Within ML-r2SCAN+D3, amorphous Ge31Si17S52 (remark: a learned potential made the glass) is found to have an estimated gap without tail states of 1.9 eV.
amorphous Ga₁₀Ge₄Te₆₀Se₂₆ was studied in ML-hybrid DFT (HSE06) (remark: a learned potential made the glass), where its estimated gap without tail states equals 1.3 eV.